Estimates from a network trained on simulations for real and hypothetical materials (not calculations):

1. monoclinic Mg(NiO)2(SiO4)2 [P21/c, No. 14]: ML-r2SCAN+U (remark: without LO-TO splitting) top optical phonon 1213 cm-1
2. Na2BaSrI6 [P21]: ML-r2SCAN (remark: without LO-TO splitting) top optical phonon 157 cm-1
3. orthorhombic Mn3Pd2 [Pmmm, No. 47]: ML-r2SCAN (remark: without LO-TO splitting) top optical phonon 239 cm-1
4. Nb3Ni3V [Fd-3m]: ML-r2SCAN (remark: without LO-TO splitting) top optical phonon 344 cm-1
5. orthorhombic Zn3O2Se [Cmc21, No. 36]: ML-r2SCAN+rVV10 (remark: without LO-TO splitting) top optical phonon 507 cm-1
6. monoclinic NiNb(PO4)2 [P21/m, No. 11]: ML-r2SCAN (remark: without LO-TO splitting) top optical phonon 1208 cm-1
7. RaC2O4 [R3c]: ML-r2SCAN (remark: without LO-TO splitting) top optical phonon 1635 cm-1
8. rhombohedral SrY2GeO6 [R3, No. 146]: ML-r2SCAN (remark: without LO-TO splitting) top optical phonon 653 cm-1
9. tetragonal Ta4AuP [P4/mcc, No. 124]: ML-r2SCAN (remark: without LO-TO splitting) top optical phonon 355 cm-1
10. orthorhombic Sr2AlSbO5 [Pbcm, No. 57]: ML-r2SCAN (remark: without LO-TO splitting) top optical phonon 876 cm-1
11. tetragonal ZnNi(CN)4 [P42/mcm, No. 132]: ML-r2SCAN (remark: without LO-TO splitting) top optical phonon 2330 cm-1
12. orthorhombic SnCdSe2 [Pmn21, No. 31]: ML-r2SCAN+rVV10 (remark: without LO-TO splitting) top optical phonon 190 cm-1
13. tetragonal Y3Zr24Co3As26P3 [I-42m, No. 121]: ML-r2SCAN (remark: without LO-TO splitting) top optical phonon 325 cm-1
14. monoclinic Sr8Cd3As6P14 [Cc, No. 9]: ML-r2SCAN+rVV10 (remark: without LO-TO splitting) top optical phonon 420 cm-1
15. monoclinic RaIn2P2 [P21/m, No. 11]: ML-r2SCAN+rVV10 (remark: without LO-TO splitting) top optical phonon 294 cm-1
16. monoclinic Cu2FeRhO4 [P2/m, No. 10]: ML-r2SCAN+U (remark: without LO-TO splitting) top optical phonon 689 cm-1
17. monoclinic SnSbAlSe4 [P21/c, No. 14]: ML-r2SCAN+rVV10 (remark: without LO-TO splitting) top optical phonon 382 cm-1
18. orthorhombic YScTe3 [Pnma, No. 62]: ML-r2SCAN (remark: without LO-TO splitting) top optical phonon 237 cm-1
19. monoclinic Ni3(AsO4)2 [P21/c, No. 14]: ML-r2SCAN (remark: without LO-TO splitting) top optical phonon 860 cm-1
20. triclinic Mg3ZrSn3Te4O16 [P-1, No. 2]: ML-r2SCAN (remark: without LO-TO splitting) top optical phonon 789 cm-1
21. tetragonal LiBiSiS4 [P4/nnc, No. 126]: ML-r2SCAN (remark: without LO-TO splitting) top optical phonon 563 cm-1
22. rhombohedral Ce2DyV11CrO24 [R3, No. 146]: ML-r2SCAN+U (remark: without LO-TO splitting) top optical phonon 700 cm-1
23. Tm3NiBi3Se10 [R3]: ML-r2SCAN+rVV10 (remark: without LO-TO splitting) top optical phonon 206 cm-1
24. tetragonal AgSr4Al2B8O18I3 [P42nm, No. 102]: ML-r2SCAN (remark: without LO-TO splitting) top optical phonon 1471 cm-1
25. Cs9In4Te3As7 [P21/c]: ML-r2SCAN+rVV10 (remark: without LO-TO splitting) top optical phonon 259 cm-1
26. bustamite-type CaFeSi2O6: ML-r2SCAN+U+rVV10 (remark: without LO-TO splitting) top optical phonon 1052 cm-1
27. tetragonal Ba2La5Bi2As4 [I4/mmm, No. 139]: ML-r2SCAN+rVV10 (remark: without LO-TO splitting) top optical phonon 179 cm-1
28. orthorhombic RbVMoO6 [Pnma, No. 62]: ML-r2SCANh (remark: without LO-TO splitting) top optical phonon 1039 cm-1
29. monoclinic CuSiGeAuSe5 [Cc, No. 9]: ML-r2SCAN+rVV10 (remark: without LO-TO splitting) top optical phonon 449 cm-1
30. tetragonal GaNbO4 [I41md, No. 109]: ML-r2SCAN+U (remark: without LO-TO splitting) top optical phonon 852 cm-1
31. Pb2O(SO4) [C2/m]: ML-r2SCAN (remark: without LO-TO splitting) top optical phonon 1120 cm-1
32. rhombohedral Be4HgI5Br5 [R3m, No. 160]: ML-r2SCAN (remark: without LO-TO splitting) top optical phonon 648 cm-1